Estimates for ideal, clean interfaces

## MoP(0001) [P-6m2] grown on Ni$_3$Se$_2$(01-12) [R32]
ML-r²SCAN+rVV10 results
work per unit area to separate the interface into two free surfaces: 3.3 J m-2

## HfN(100) [Fm-3m] grown on HfB$_2$(0001) [P6/mmm]
ML-r²SCAN+rVV10 results
work per unit area to separate the interface into two free surfaces: 3.7 J m-2

## MgH$_2$(101) [P4$_2$/mnm] grown on KNdTe$_2$(0001) [R-3m]
ML-r²SCAN+rVV10 results
work per unit area to separate the interface into two free surfaces: 0.2 J m-2

## Fddd TiSi2(111) on P42/mnm SnO2(100)
ML-r²SCAN+rVV10 results
remark: this method failed a lab check: work of separation
work per unit area to separate the interface into two free surfaces: 2 J m-2

## NiMnSb(111) [F-43m] grown on W$_2$C(101) [Pbcn]
ML-r²SCAN+rVV10 results
work per unit area to separate the interface into two free surfaces: 4.2 J m-2

## FePd(101) [P4/mmm] grown on V$_5$Si$_3$(110) [I4/mcm]
ML-r²SCAN+rVV10 results
work per unit area to separate the interface into two free surfaces: 4.1 J m-2

## LiAlGe(110) [F-43m] grown on BaSnO$_3$(100) [Pm-3m]
ML-r²SCAN+rVV10 results
work per unit area to separate the interface into two free surfaces: 1.9 J m-2

## PtCoO$_2$(01-12) [R-3m] grown on TlInSe$_2$(211) [I4/mcm]
ML-r²SCAN+rVV10 results
remark: this method failed a lab check: work of separation
work per unit area to separate the interface into two free surfaces: 1 J m-2